* NbSI3 (space group C2), (001) surface plane, from the bulk band edges: ML-HSE06 hybrid DFT ionization energy 6.2 eV
* LaScO3 (space group P21/m), (100) surface plane, from the bulk band edges: ML-r2SCAN+rVV10 ionization energy 5.5 eV
* TiFe2(AsO4)2(OH)2 (space group C2/m), (20-1) surface plane, from the bulk band edges: ML-r2SCAN+U ionization energy 6.6 eV
* Hg2FeO3F (space group P4/nmm), (001) surface plane, from the bulk band edges: ML-HSE06 hybrid DFT ionization energy 7.2 eV
* SnS (space group Cmcm), (131) surface plane, from the bulk band edges: ML-HSE06 hybrid DFT ionization energy 4.7 eV
* Rb3Cr2Cl9 (space group P63/mmc), (10-10) surface, from the bulk band edges: ML-HSE06 hybrid DFT ionization energy 7.2 eV
* ZnUO4 (space group P21/c), (11-1) surface plane, from the bulk band edges: ML-r2SCAN meta-GGA ionization energy 7.1 eV
* SrGe(PO4)2 (space group C2/m), (11-2) surface, from the bulk band edges: ML-r2SCAN meta-GGA ionization energy 8.2 eV
* alpha-AlAsO4, (01-12) surface plane, from the bulk band edges: ML-r2SCAN meta-GGA ionization energy 8.6 eV
* AgAlO2 (space group R-3m), (10-14) surface plane, from the bulk band edges: ML-HSE06 hybrid DFT ionization energy 5.8 eV
* AcP (space group P63/mmc), (10-10) surface plane, from the bulk band edges: ML-HSE06 hybrid DFT ionization energy 3.8 eV
* Zn2Ge5N8 (space group P-42m), (001) surface, from the bulk band edges: ML-r2SCAN meta-GGA ionization energy 5.4 eV
* Pb3Sb2S6 (space group C2/m), (010) surface, from the bulk band edges: ML-r2SCAN+rVV10 ionization energy 4.6 eV
* Ni2GeS4 (space group Pnma), (010) surface plane, from the bulk band edges: ML-HSE06 hybrid DFT ionization energy 6.6 eV
* C16H16N6 (space group P21/c), (10-2) surface plane, from the bulk band edges: ML-r2SCAN+rVV10 ionization energy 5.4 eV
* ordered Mg3Sb1.5P0.5 (space group P21/c), (010) surface plane, from the bulk band edges: ML-r2SCAN+rVV10 ionization energy 4.5 eV
* CuNiLaO4 (space group Cmcm), (010) surface plane, from the bulk band edges: ML-r2SCAN meta-GGA ionization energy 5.8 eV
* MgSb4O8 (space group P1), (100) surface plane, from the bulk band edges: ML-HSE06 hybrid DFT ionization energy 6.0 eV
* SrHf4(PO4)6 (space group R-3), (0001) surface plane, from the bulk band edges: ML-r2SCAN meta-GGA ionization energy 8.2 eV
* NaAuH2 (space group R-3m), (0001) surface plane, from the bulk band edges: ML-r2SCAN meta-GGA ionization energy 3.8 eV
* NaFe3O5 (space group Cmcm), (010) surface plane, from the bulk band edges: ML-r2SCAN+U ionization energy 5.2 eV
* Bi3AuO6 (space group P2/m), (110) surface plane, from the bulk band edges: ML-r2SCAN+U ionization energy 5.4 eV
* CaGeN2 (space group P21/c), (010) surface, from the bulk band edges: ML-r2SCAN meta-GGA ionization energy 4.3 eV
* MgB2MoS5 (space group P63mc), (21-30) surface, from the bulk band edges: ML-HSE06 hybrid DFT ionization energy 5.6 eV